Estimates for ideal, clean interfaces

Task: estimate the ML-estimated r2SCAN+rVV10 result for SrHg (100) [Pm-3m] on a B6O (0001) [R-3m] substrate (remark: this method failed a lab check: work of separation).
Answer: work of separation W_sep 2.17 J/m²

Task: estimate the ML-estimated r2SCAN+rVV10 result for PtCoO2 (11-20) [R-3m] on a TaP (101) [I4_1md] substrate.
Answer: work of separation W_sep 2.78 J/m²

Task: estimate the ML-estimated r2SCAN+rVV10 result for Cmc21 MoP2(010) on Pm-3m TiRe(110).
Answer: work of separation W_sep 3.6 J/m²

Task: estimate the ML-estimated r2SCAN+rVV10 result for CaZrO3 (010) [Pnma] on a LiCl (100) [Fm-3m] substrate.
Answer: work of separation W_sep 0.72 J/m²

Q: What does ML-estimated r2SCAN+rVV10 give for AgGaSe2 (101) [I-42d] on a Ga2O3 (100) [C2/m] substrate?
A: The work of separation W_sep is 0.38 J/m².

Q: What does ML-estimated r2SCAN+rVV10 give for C2/m TaSb2(20-1) on Pnma Ru2Si(010)?
A: The work of separation W_sep is 2.39 J/m².

Q: What does ML-estimated r2SCAN+rVV10 give for P63/mmc InGaO3(11-20) on I-4 ZnGa2Te4(100)?
A: The work of separation W_sep is 0.52 J/m².

Task: estimate the ML-estimated r2SCAN+rVV10 result for Gd2BiO2 (101) [I4/mmm] on a HfGe2 (010) [Cmcm] substrate.
Answer: work of separation W_sep 1.69 J/m²

Q: What does ML-estimated r2SCAN+rVV10 give for WC (10-10) [P-6m2] on a NbB (111) [Cmcm] substrate?
A: The work of separation W_sep is 4.89 J/m².

Task: estimate the ML-estimated r2SCAN+rVV10 result for Zr3GeO8 (001) [I-42m] on a HfO2 (010) [Pbca] substrate.
Answer: work of separation W_sep 3.49 J/m²

Task: estimate the ML-estimated r2SCAN+rVV10 result for Fm-3m LuS(100) on P42/n Zr3Si(110).
Answer: work of separation W_sep 2.51 J/m²

Q: What does ML-estimated r2SCAN+rVV10 give for P63/m Nb3S4(11-20) on Pmn21 Ag3PSe4(010) (remark: this method failed a lab check: work of separation)?
A: The work of separation W_sep is 0.52 J/m².

Q: What does ML-estimated r2SCAN+rVV10 give for Pt (110) [Fm-3m] on a CaO2H2 (0001) [P-3m1] substrate (remark: this method failed a lab check: work of separation)?
A: The work of separation W_sep is 0.6 J/m².

Task: estimate the ML-estimated r2SCAN+rVV10 result for Pt3Te4 (0001) [R-3m] on a PtS (101) [P4_2/mmc] substrate (remark: this method failed a lab check: work of separation).
Answer: work of separation W_sep 0.73 J/m²

Q: What does ML-estimated r2SCAN+rVV10 give for Co (0001) [P6_3/mmc] on a NaBr (100) [Fm-3m] substrate (remark: this method failed a lab check: work of separation)?
A: The work of separation W_sep is 0.46 J/m².

Task: estimate the ML-estimated r2SCAN+rVV10 result for Ce (001) on SnO (001) (remark: this method failed a lab check: a work of adhesion's change between two substrates).
Answer: work of separation W_sep 0.92 J/m²

Q: What does ML-estimated r2SCAN+rVV10 give for Ta2Si (112) [I4/mcm] on a Sb (0001) [R-3m] substrate?
A: The work of separation W_sep is 2.18 J/m².

Q: What does ML-estimated r2SCAN+rVV10 give for LaS (100) [Fm-3m] on an Al (110) [Fm-3m] substrate?
A: The work of separation W_sep is 1.28 J/m².

Task: estimate the ML-estimated r2SCAN+rVV10 result for SrZrO3 (101) [Pnma] on a CdS (100) [F-43m] substrate.
Answer: work of separation W_sep 1.1 J/m²

Task: estimate the ML-estimated r2SCAN+rVV10 result for YGa2 (0001) [P6/mmm] on a Pt (111) [Fm-3m] substrate.
Answer: work of separation W_sep 4.52 J/m²

Task: estimate the ML-estimated r2SCAN+rVV10 result for Nb (100) [Im-3m] on a Sr2TiO4 (001) [I4/mmm] substrate (remark: this method failed a lab check: work of separation).
Answer: work of separation W_sep 1.48 J/m²

Q: What does ML-estimated r2SCAN+rVV10 give for TaTe2 (20-1) [C2/m] on a Pt3Si (11-1) [C2/m] substrate?
A: The work of separation W_sep is 1.18 J/m².

Task: estimate the ML-estimated r2SCAN+rVV10 result for MgAg (100) [Pm-3m] on a BaHI (001) [P4/nmm] substrate (remark: this method failed a lab check: work of separation).
Answer: work of separation W_sep 0.33 J/m²

Task: estimate the ML-estimated r2SCAN+rVV10 result for Zr5Si3 (10-10) [P6_3/mcm] on a Ca3PN (110) [Pm-3m] substrate (remark: this method failed a lab check: work of separation).
Answer: work of separation W_sep 1.49 J/m²